At the ML-r²SCAN level, Li6SbAs in I41/amd shows a CBM effective mass of 0.3 m_0.